Surrogate-model predictions

Crystal & Functional & Remark & Work of separation [J/m²] \\
\hline
P42/mnm CrO2(110) on R-3m KTbS2(10-14) & estimated r2SCAN+rVV10 & this method failed a lab check: work of separation & 0.87 \\